Machine-learning estimates for known or invented materials.

[ML-QSGW] rhombohedral BiSiTe₃ (space group R3̄): predicted E_gap = 1.33 eV
[ML-DFT-HSE06] Eu3Ge2SbBr3 (space group Aem2): predicted E_gap = 0.00 eV
[ML-DFT-HSE06] cubic Sr₆Mg₂N (space group Fm3̄m): predicted E_gap = 0.00 eV
[ML-G0W0 with spin-orbit coupling] rhombohedral SrCd₂(PO₄)₂ (space group R3̄): predicted E_gap = 5.84 eV
[ML-DD-r2SCANH with spin-orbit coupling] MnGa15As15Te (space group R3m): predicted E_gap = 1.12 eV
[ML-DFT-HSE06] K2BeF4 (space group Pnma): predicted E_gap = 9.63 eV
[ML-DFT-HSE06] Ba2MgO3 (space group P42/mmc): predicted E_gap = 3.38 eV
[ML-DFT-HSE06] tetragonal MgGa₂Se₄ (space group P4̄2c): predicted E_gap = 2.26 eV